Estimates, from a fitted model

ML-estimated C_11 [GPa]:
Fe<sub>4.05</sub>Ni<sub>2.95</sub> = 188
BaLi5NCl4 = 57
Y<sub>4</sub>In<sub>9</sub> = 106
SrAl<sub>2</sub>P<sub>2</sub> = 132
CeGe2O6 = 258
Nb<sub>0.9</sub>Ta<sub>0.1</sub> = 249
Fm-3m Ni0.4Pt0.6 = 311
Ti<sub>1.04</sub>Mn<sub>1.96</sub> = 230
MgCo<sub>2</sub>Ag<sub>2</sub>Ir<sub>2</sub> = 226
KZnI<sub>3</sub> = 22.8
ZrMo<sub>2</sub>WO<sub>11</sub> = 119
Zr<sub>0.41</sub>V<sub>0.59</sub> = 140
CsBrCl<sub>6</sub> = 12.1
MnInCo2 = 181
HoB<sub>2</sub>Ir<sub>2</sub>C = 342
La<sub>0.53</sub>Ca<sub>0.47</sub> = 31.6
Ti<sub>0.85</sub>Hf<sub>0.15</sub> = 161
cubic LaRu<sub>4</sub>Bi<sub>12</sub> (Im-3) = 125
In<sub>0.3</sub>Mg<sub>0.7</sub> = 67
TaIrO4 = 439
CeNi<sub>4</sub>Bi<sub>12</sub> = 97
rhombohedral Ni<sub>0.81</sub>Mo<sub>0.19</sub>O (R-3m) = 295
Rb3WBr7 = 19.0
BeAs<sub>2</sub> = 117
YFeRh<sub>2</sub> = 185
cubic ZrV (Im-3m) = 133
Cr<sub>2.5</sub>Au<sub>2.5</sub> = 200
CeRu3Br12 = 28.9